# Output of a DFT surrogate for known or invented materials

With ML-r2SCAN+rVV10, we obtain for ordered ZnTe0.25S0.75 in R3m (remark: without LO-TO splitting) a top optical phonon of 331 cm⁻¹.

With ML-r2SCAN+rVV10, we obtain for CsRbSiCl6 in F-43m a bulk modulus of 17.5 GPa.

With an ML model of the study of adsorption in HSE06+D4 (starting from r2SCAN's structures), we obtain for the (0001) facet of TiV3C2P2 in P3m1 an adsorption energy of O by HSE06+D4 of -1.79 eV.

With ML-r2SCAN with hybrid band edges, we obtain for an InAlAs2 channel with an amorphous Nb0.9Dy0.1O1.75N0.44 dielectric (remark: a learned potential made the glass; this method failed a lab check; 4f levels left out) an electron barrier of 0.14 eV.

With ML-r2SCAN+rVV10, we obtain for WSi2N4 monolayer/copper(100) a unrelaxed work of separation of 0.48 J/m².

Calculations on AgAuScInO4 in R3m with ML-r2SCAN meta-GGA yield a static permittivity of 10.8.

With ML-r2SCAN+rVV10, we obtain for amorphous Nb63Sc26Zr11 oxide (remark: a learned potential made the glass) a density of 4.52 g/cm³.

Calculations on the interface of ZnMgS (Zn fraction 0.25) with gallium arsenide (substrate: Si0.25Ge0.75(001)) with ML-HSE06 with spin–orbit coupling (remark: this method failed a lab check) yield an electron barrier from the first layer into the second of -0.36 eV.

With ML-r2SCAN+rVV10, we obtain for C17H12O3S in P21 a mean electron mass of 7.5 electron masses.

Calculations on the (11-21) surface of RbAu4 in P-6m2 with ML-r2SCAN+rVV10 yield a surface energy of 0.70 J/m².

With ML-r2SCAN meta-GGA, we obtain for the (101) facet of ScCuAs2 in P4/nmm a work function of 4.73 eV.

Calculations on the (0001) facet of In2Hf2Ta2Mo3 in P-3m1 with an ML model of the study of adsorption in HSE06 (starting from r2SCAN's structures) yield an adsorption energy of O by HSE06 of 0.19 eV.